Estimated by a model fitted to DFT

{"formula": "cubic TmAu(110)/tetragonal Ba2PbO4(110) stack", "xc": "estimated r2SCAN+rVV10", "remark": "this method failed a lab check: work of separation", "work per unit area to separate the interface into two free surfaces [J m⁻²]": 2.6}
{"formula": "cubic Na2S(111)/monoclinic Te2O5(001) stack", "xc": "estimated r2SCAN+rVV10", "work per unit area to separate the interface into two free surfaces [J m⁻²]": 0.5}
{"formula": "hexagonal YSF(10-10)/cubic SrTiO3(110) stack", "xc": "estimated r2SCAN+rVV10", "work per unit area to separate the interface into two free surfaces [J m⁻²]": 1.1}
{"formula": "4H-CdBr2(0001) [4H polytype]/M-NdNbO4(22-1) stack", "xc": "estimated r2SCAN+rVV10", "work per unit area to separate the interface into two free surfaces [J m⁻²]": 0.4}